Learned estimates of DFT results for known or invented materials (not simulated directly).

| compound | method | remark | electron barrier from the first layer into the second [eV] |
|---|---|---|---|
| interface of YScO3 with Sr0.5Ca0.5ZrO3 on BaZr0.5Ti0.5O3(001) | an ML model of a dielectric-dependent hybrid+SOC | this method failed a lab check | -0.92 |
| interface of β-Ga2O3 with β-AlGaO3 on β-Al0.75In0.25GaO3(010) | an ML model of a dielectric-dependent hybrid+SOC | this method failed a lab check | 1.09 |
| Ba0.5Pb0.5TiO3/LaAl0.25Ga0.75O3 on AgTa0.25Sb0.75O3(001) | an ML model of a dielectric-dependent hybrid+SOC | this method failed a lab check | 2.30 |
| interface of β-(Al0.75In0.25)2O3 with β-(Al0.625Ga0.375)2O3 on β-Al1.25Ga0.75O3(010) | an ML model of a dielectric-dependent hybrid+SOC | this method failed a lab check | 0.66 |